ML-r2SCAN meta-GGA predicts that silicon tantalum oxide glass (Si0.64Ta0.36O2.18) (remark: a learned potential made the glass) has a static relative permittivity εr of 7.11.
ML-r2SCAN meta-GGA gives glassy Fe-B-Si (16 at.% B and 6 at.% Si, balance Fe) (remark: a learned potential made the glass) a mass density ρm of 7.21 g/cm3.
ML-r2SCAN meta-GGA predicts that AlN(000-1) covered by Zr3Cu4Si2 has an interface energy of 1.67 J/m2.
ML-r2SCAN+rVV10 gives Sb-Ge glass (28 at.% Ge, balance Sb) (remark: a learned potential made the glass) a mass density ρm of 5.90 g/cm3.
ML-r2SCAN+rVV10 predicts that gallium aluminum tellurium oxide glass (Ga0.48Al0.34Te0.18O1.59) (remark: a learned potential made the glass) has a mass density ρm of 4.63 g/cm3.
ML-r2SCAN meta-GGA predicts that TaAl10 (I-43d) has an estimated electronic band gap of 0.00 eV.
ML-r2SCAN+U predicts that NaMnVO4 (#62) (remark: without LO-TO splitting) has a highest optical phonon frequency at Γ of 906 1/cm.
ML-r2SCAN+rVV10 with HSE06 band edges gives an interstitial H atom (H_i) in BaB2Se4 (#66) (remark: further charges may be stable) a (0/−) level relative to the valence band maximum of 1.28 eV.
ML-r2SCAN+rVV10 with HSE06 band edges predicts that tetragonal MgF2(100) contacted by cubic YB6(110) (remark: this method failed a lab check) has a Schottky barrier to the conduction band of 2.34 eV.
ML-r2SCAN meta-GGA predicts that K2OsNpO6 (Fm-3m) has a heat of formation of -2.25 eV atom⁻¹.
ML-HSE06 hybrid DFT gives SrCaSn2O6 (#146) an estimated electronic band gap of 4.14 eV.
ML-r2SCAN meta-GGA gives Ti9In4C6 (#166) an intraband plasma frequency of 3.25 eV.
ML-r2SCAN+U+rVV10 gives LaV3In3GeO12(001) surface (#19) an ionization energy of 4.68 eV.
ML-r2SCAN+rVV10 with HSE06 band edges gives cubic SnF3(100) contacted by rhombohedral PtTe(0001) (remark: this method failed a lab check) a Schottky barrier to the conduction band of 0.99 eV.
ML-RPBE gives the (0001) surface of Ga2AlB3 (P-3m1) a DFT-RPBE NH2 adsorption energy of 0.01 eV.
an ML model of a learned potential gives Te-As-S-Sb glass (26 at.% As, 26 at.% S and 14 at.% Sb, balance Te) a ρ_mass of 4.76 g/cm3.
ML-r2SCAN meta-GGA gives Na2BiInSe4 (#166) an ε_inf of 8.2.
ML-r2SCAN meta-GGA predicts that Ba40Tl21Au3 (#47) has a bulk modulus K of 18.5 GPa.
ML-r2SCAN+rVV10 with HSE06 band edges gives tetragonal MgAs4(100) contacted by orthorhombic TiSi(001) (remark: this method failed a lab check) a Schottky barrier to the conduction band of 0.81 eV.
ML-r2SCAN+rVV10 gives titanium boron phosphorus oxide glass (Ti0.49B0.36P0.15O1.895) (remark: a learned potential made the glass) a mass density ρm of 2.93 g/cm3.
ML-r2SCAN meta-GGA predicts that Li8Th7Ge10 (#65) has an estimated electronic band gap of 0.00 eV.
ML-r2SCAN meta-GGA gives Zr4AuZnC2 (#38) an estimated electronic band gap of 0.00 eV.
ML-r2SCAN+D3 predicts that amorphous Si15Se13Sb6Ga66 (remark: a learned potential made the glass) has an estimated gap without tail states of 1.56 eV.
ML-r2SCAN meta-GGA gives Au4SnAs2 (#15) a heat of formation of 0.00 eV atom⁻¹.
ML-r2SCAN meta-GGA gives the neutral N vacancy (VN) in Ta8Ti3C2N8 (#12) (N-rich) an E_form of 1.50 eV.
ML-r2SCAN+rVV10 predicts that Lu5B5As2N8 (#15) (at T = 300 K) has a κ_lat without phonon-isotope scattering of 4.3 W/m·K.
ML-r2SCAN meta-GGA predicts that TbMg7InAg14Au9 (P1) (remark: 4f levels left out) has an estimated electronic band gap of 0.00 eV.
ML-r2SCAN meta-GGA predicts that KLuAs2O7(1-10) surface (#2) (from the bulk band edges) has an ionization energy of 7.48 eV.
ML-r2SCAN+U predicts that KCdSeO6 (#9) has a shear modulus of elasticity of 17.2 GPa.
ML-r2SCAN meta-GGA predicts that MgHfN2 (#156) has a shear modulus of elasticity of 87 GPa.
ML-r2SCAN+rVV10 gives the In(001)/ML GeS contact a work of separation without relaxation of 0.46 J/m2.
ML-r2SCAN with HSE06 band edges gives As vacancy in Ca3In2As4 (C2/c) (remark: further charges may be stable) a (0/−) level relative to the valence band maximum of 0.64 eV.